Output of a DFT surrogate for materials that may not exist (not simulated directly).

ML-r2SCAN run on ZnMg3O4 in Cm, Mg_Zn–Zn_Mg double antisite, charge: 0 finished: energy cost of swapping two nearby atoms = -0.05 eV